Estimates, from a fitted model

For each compound: ML-estimated volume modulus [GPa]; ML-estimated volume per atom [Å³]; ML-estimated enthalpy of formation [eV/atom]
Sc2NbTe3Pt2 | 83 22.4 -1.0
Ti₃Tl₄Mo₃O₁₄ | 50.0 15.64 -2.2
Gd₈Te₃ | 50 29.9 -1.0
SbS | 26.8 25.5 -0.27
LaCuS₀.₁₄Se₀.₈₆O | 82 17.97 -2.2
Cl₀.₉Zn₀.₁ | 7.4 28.3 -0.53
Ba₅TiPb₃O₁₃ | 103 16.07 -2.4
ZrGe₃ (Pm3̄m) | 103 17.90 -0.50
beryllium carbonate | 79 8.94 -2.2
CdBr₀.₅Cl₁.₅ | 22.8 25.9 -1.3
Rb₂Sm₃CoBr₁₃ | 16.7 32.7 -1.9
Bi₂OBr | 46.7 25.1 -0.8
Ca2AsN | 55 21.5 -1.0
ZnNi₂O₃ | 184 9.46 -1.4
silicon tetrahydride | 3.52 13.79 0.03
Nb0.15Ti0.714Sn0.126Cr2.01 | 182 13.83 -0.09
KSb₁₂Ru₄ | 94 23.9 -0.25
CeRu4Sn12 | 98 21.8 -0.29
Hf₃Ge₆Au₂ | 137 17.65 -0.50
Cu₂Ni₃F₁₀ | 95 11.08 -2.1
AgGe | 80 18.53 0.09
Sr3Ga3N5 (P-1) | 104 15.39 -0.79
BaB | 24.2 30.0 -0.17
Ca₂Tb(CuO₂)₄ (Cmmm) | 122 11.95 -2.0